Surrogate-model predictions

ML-predicted HSE06 gives the Na_In-Te_P associate in zincblende InP a pairing energy for (Na_In-Te_P)′ formed from Na_In′′ + Te_P^• (energy cost of separating the pair) of 0.96 eV.
ML-estimated HSE06 gives the V_O-V_O associate in cubic MgO (Fm-3m, #225) a pairing energy for (V_O-V_O)^× formed from V_O^× + V_O^× (energy cost of separating the pair) of 0.1 eV.
ML-estimated HSE06 gives K on Zr's site next to interstitial Fe in monoclinic ZrO2 (P21/c) (remark: shallow levels aren't counted) a (3+/2+) level relative to the valence band maximum of 0.46 eV.
ML-predicted HSE06 predicts that the Co_i-Na_i associate in baddeleyite-type HfO2 (remark: shallow levels aren't counted) has a (0/2-) level relative to the valence band maximum of 5.64 eV.
estimated HSE06 gives the Cl_N-Mg_Ga associate in hexagonal GaN a pairing energy for neutral defects (energy cost of separating the pair) of 4.14 eV.
ML-predicted HSE06 predicts that the Al_O-Fe_i associate in corundum (Al2O3) has a pairing energy for (Al_O-Fe_i)^•••••••• formed from Al_O^••••• + Fe_i^••• (energy cost of separating the pair) of -3.04 eV.
ML-predicted HSE06 predicts that B on Ga's site next to Y on Ga's site in zinc-blende GaAs (F-43m) has a pairing energy for Fermi energy at mid-gap (energy cost of separating the pair) of 0.18 eV.
ML-predicted HSE06 gives the Ta_Si-V_Si associate in diamond cubic Si (Fd-3m, #227) a pairing energy for (Ta_Si-V_Si)′′ formed from Ta_Si^× + V_Si′′ (energy cost of separating the pair) of 2.39 eV.